Estimated by a model fitted to DFT

* monoclinic ZrO₂, Li–Re defect pair (LiZr–ReZr): estimated hybrid DFT (HSE06) binding energy (positive if they attract) (Li_Zr(-3) + Re_Zr(+3) → Li_Zr–Re_Zr(0)) 2.22 eV
* m-HfO₂, Y–vacancy defect pair (YHf–VHf): ML-estimated hybrid DFT (HSE06) binding energy (positive if they attract) (Y_Hf(-1) + v_Hf(0) → Y_Hf–v_Hf(-1)) 0.32 eV
* alpha-Al₂O₃, Ca–Sn defect pair (CaAl–SnAl): estimated hybrid DFT (HSE06) binding energy (positive if they attract) (between neutral defects) 5.57 eV
* cubic BAs (space group F-43m), vacancy of As next to interstitial Cl: estimated hybrid DFT (HSE06) binding energy (positive if they attract) (between neutral defects) 3.67 eV
* cubic Y₂O₃ (space group No. 206), Zn–Mn defect pair (Zn_Y–Mnᵢ): ML-predicted hybrid DFT (HSE06) binding energy (positive if they attract) (Zn_Y(-2) + Mn_i(-1) → Zn_Y–Mn_i(-3)) 0.86 eV
* MgO (space group Fm-3m), K on Mg's site next to Zr on Mg's site: estimated hybrid DFT (HSE06) binding energy (positive if they attract) (K_Mg(-1) + Zr_Mg(0) → K_Mg–Zr_Mg(-1)) 0.13 eV
* wurtzite GaN (space group P63mc), S on N's site next to interstitial O: ML-estimated hybrid DFT (HSE06) binding energy (positive if they attract) (between neutral defects) 0.73 eV
* rutile GeO₂ (space group No. 136), N–Mn defect pair (N_O–Mnᵢ): estimated hybrid DFT (HSE06) binding energy (positive if they attract) (N_O(0) + Mn_i(+3) → N_O–Mn_i(+3)) 1.35 eV
* zircon-type ZrSiO₄, Zr–Ni defect pair (Zr_Si–Niᵢ): surrogate hybrid DFT (HSE06) binding energy (positive if they attract) (Zr_Si(0) + Ni_i(+3) → Zr_Si–Ni_i(+3)) 0.42 eV
* bixbyite In2O3 (space group Ia-3), C on O's site next to a vacancy of In: surrogate hybrid DFT (HSE06) binding energy (positive if they attract) (between neutral defects) 6.47 eV
* CaF2 (space group Fm-3m), Cu on Ca's site next to interstitial Na: estimated hybrid DFT (HSE06) binding energy (positive if they attract) (Cu_Ca(-3) + Na_i(+1) → Cu_Ca–Na_i(-2)) 2.47 eV
* zinc-blende GaSb (space group F-43m), Cd on Ga's site next to interstitial Li: surrogate hybrid DFT (HSE06) binding energy (positive if they attract) (between neutral defects) 1.11 eV
* cassiterite (SnO₂), Te–vacancy defect pair (TeO–VO): ML-hybrid DFT (HSE06) binding energy (positive if they attract) (Te_O(0) + v_O(+2) → Te_O–v_O(+2)) 1.12 eV
* 2H-MoS2 (space group P63/mmc), Sb on Mo's site next to Ta on Mo's site: estimated hybrid DFT (HSE06) binding energy (positive if they attract) (Sb_Mo(-1) + Ta_Mo(-1) + h⁺ → Sb_Mo–Ta_Mo(-1)) -0.15 eV
* bromellite (BeO), F–K defect pair (F_O–Kᵢ): estimated hybrid DFT (HSE06) binding energy (positive if they attract) (F_O(-1) + K_i(-1) → F_O–K_i(-2)) 3.26 eV
* Ge, As–Li defect pair (As_Ge–Liᵢ): estimated hybrid DFT (HSE06) binding energy (positive if they attract) (As_Ge(+1) + Li_i(+1) + 2 e⁻ → As_Ge–Li_i(0)) 0.05 eV
* beta-Ga₂O₃ (space group No. 12), As–Sb defect pair (AsO–SbGa): ML-predicted hybrid DFT (HSE06) binding energy (positive if they attract) (between neutral defects) 1.61 eV
* InP, Si–Co defect pair (Si_In–Coᵢ): ML-predicted hybrid DFT (HSE06) binding energy (positive if they attract) (Si_In(+1) + Co_i(+1) → Si_In–Co_i(+2)) -0.29 eV
* 4H-SiC (space group No. 186), Ti–Ni defect pair (Ti_C–Niᵢ): estimated hybrid DFT (HSE06) binding energy (positive if they attract) (Ti_C(0) + Ni_i(0) → Ti_C–Ni_i(0)) 0.65 eV
* ordered Hf₀.₅Zr₀.₅O₂ (space group No. 7), B–Ca defect pair (BZr–CaHf), an ordered alloy: estimated hybrid DFT (HSE06) binding energy (positive if they attract) (between neutral defects) 1.48 eV
* wurtzite AlN (space group P63mc), Mn on Al's site next to Ti on Al's site: estimated hybrid DFT (HSE06) binding energy (positive if they attract) (Mn_Al(-1) + Ti_Al(-1) → Mn_Al–Ti_Al(-2)) -0.28 eV
* rutile TiO2 (space group P42/mnm), Nb on Ti's site next to interstitial Cr: surrogate hybrid DFT (HSE06) binding energy (positive if they attract) (Nb_Ti(+1) + Cr_i(+1) → Nb_Ti–Cr_i(+2)) 0.02 eV
* Si, In–Zn defect pair (InSi–ZnSi): ML-predicted hybrid DFT (HSE06) binding energy (positive if they attract) (between neutral defects) 1.47 eV
* ZnGaInO₄ (space group No. 10), Mg–P defect pair (MgIn–PO), an ordered alloy: ML-estimated hybrid DFT (HSE06) binding energy (positive if they attract) (between neutral defects) 1.98 eV
* BN (space group F-43m), F on N's site next to Mg on B's site: ML-hybrid DFT (HSE06) binding energy (positive if they attract) (F_N(+2) + Mg_B(-1) → F_N–Mg_B(+1)) 3.3 eV
* cuprite Cu₂O, F–S defect pair (FO–SO): surrogate hybrid DFT (HSE06) binding energy (positive if they attract) (F_O(+1) + S_O(0) → F_O–S_O(+1)) 0.05 eV
* β-Si3N4 (space group P63/m), Li on Si's site next to a vacancy of N: ML-hybrid DFT (HSE06) binding energy (positive if they attract) (between neutral defects) 5.32 eV
* zinc blende Si₀.₅Ge₀.₅, Bi atom occupying a Si lattice site next to vanadium at an interstitial site, an ordered alloy: estimated hybrid DFT (HSE06) binding energy (positive if they attract) (Bi_Si(-1) + vanadium_i(0) → Bi_Si–vanadium_i(-1)) 0.63 eV
* fluorite CeO₂, C–Ce defect pair (Cᵢ–Ceᵢ): ML-predicted hybrid DFT (HSE06) binding energy (positive if they attract) (C_i(-2) + Ce_i(+1) → C_i–Ce_i(-1)) 1.53 eV
* CdTe, C–C defect pair (CTe–CTe): ML-hybrid DFT (HSE06) binding energy (positive if they attract) (between neutral defects) 1.19 eV
* CuAu-I ordered In₀.₅Ga₀.₅As (space group No. 115), B–C defect pair (BIn–CAs), an ordered alloy: ML-hybrid DFT (HSE06) binding energy (positive if they attract) (between neutral defects) -0.46 eV
* hexagonal La2O3 (space group P-3m1), B on La's site next to F on O's site: ML-estimated hybrid DFT (HSE06) binding energy (positive if they attract) (B_La(+1) + F_O(+1) → B_La–F_O(+2)) 0.33 eV